monoclinic Rb3LaP2S8 [P21, monoclinic] | ML-r²SCAN and r²SCAN+rVV10 | ε_s 8.0
hexagonal NH4F | ML-DFT-r2SCAN | ε_s 5.08
triclinic PrMoO4Br [P-1, triclinic] | ML-r²SCAN and HSE06 | ε_s 10.0
monoclinic K4Li28MgZr6SO31 [Pm, monoclinic] | ML-DFT-HSE06 | ε_s 13.7
monoclinic Ba2HfNi3H6O11 [P21/c, monoclinic] | ML-PBEsol+U | ε_s 13.5
rhombohedral SnSi(SO4)3 [R3c, rhombohedral] | ML-r²SCAN+U and HSE06 | ε_s 9.0
orthorhombic calcium silver praseodymium fluoride Ca2AgPrF8 [Cmmm, orthorhombic] | ML-DFT-r2SCAN | ε_s 7.9
hexagonal Ta2V3PbN3O21 [P63mc, hexagonal] | ML-DFT-r2SCAN | ε_s 15.1
orthorhombic calcium palladium oxide Ca3Pd2O7 [Cmc21, orthorhombic] | ML-DFT-r2SCAN | ε_s 18.5
tetragonal ordered CdTe0.8S0.2 [I-4, tetragonal] | ML-r²SCAN and r²SCAN+rVV10 | ε_s 10.5
monoclinic cesium actinium cobalt oxide CsAcCoO4 [P21/m, monoclinic] | ML-r²SCAN+U and HSE06 | ε_s 11.9
FeSiTe3 [R-3] | ML-r²SCAN and r²SCAN+rVV10 | ε_s 16.9
orthorhombic cesium dysprosium copper sulfide CsDy2Cu3S5 [Cmcm, orthorhombic] | ML-DFT-r2SCAN | ε_s 14.2
rhombohedral lithium zirconium sulfide Li4Zr3S8 [R-3m, rhombohedral] | ML-r²SCAN+rVV10 | ε_s 36.3
trigonal Y3SBr7 [P3m1, trigonal] | ML-r²SCAN and r²SCAN+rVV10 | ε_s 6.8
orthorhombic strontium zinc antimonide Sr2ZnSb2 [Ibam, orthorhombic] | ML-r²SCAN and r²SCAN+rVV10 | ε_s 17.8
monoclinic Mn6Te32P15O16 [P2/c, monoclinic] | ML-r²SCAN+U and HSE06 | ε_s 13.3
LaAlSiAs4 [P21/c] | ML-DFT-r2SCAN | ε_s 18.5
orthorhombic Ca2NbWNO6 [Cmc21, orthorhombic] | ML-DFT-r2SCAN | ε_s 16.2
monoclinic strontium bismuth niobium oxide SrBiNbO5 [P21, monoclinic] | ML-r²SCANh | ε_s 22.6
rhombohedral LiMgHf2Ir2AlSn [R3m, rhombohedral] | ML-r²SCAN and r²SCAN+rVV10 | ε_s 29.2
monoclinic scandium gallium aluminum oxide ScGaAl2O6 [P21/m, monoclinic] | ML-DFT-r2SCAN | ε_s 13.0
SrV2O6·4H2O [C2/c] | ML-r²SCAN+U and HSE06 | ε_s 7.4
monoclinic La2Ta2O7Cl2 [C2/m, monoclinic] | ML-DFT-r2SCAN | ε_s 26.7
monoclinic sodium beryllium hafnium oxide Na2BeHfO4 [P21/c, monoclinic] | ML-DFT-r2SCAN | ε_s 14.2
C10H6CaBr4O4 [I41/amd] | ML-r²SCAN and r²SCAN+rVV10 | ε_s 4.41
triclinic GeSeTe5 [P1, triclinic] | ML-r²SCAN and r²SCAN+rVV10 | ε_s 28.8
triclinic AgB2S4O16 [P-1, triclinic] | ML-DFT-r2SCAN | ε_s 5.70
monoclinic GeNbO4 [P21/c, monoclinic] | ML-r²SCAN+D4 | ε_s 48.5
K2CoGeTeSeS2 [Cc] | ML-r²SCANh | ε_s 8.4
Sc2SO6 [P321] | ML-r²SCANh | ε_s 15.0
ZnHgSe2 [Cm] | ML-DFT-r2SCAN | ε_s 16.4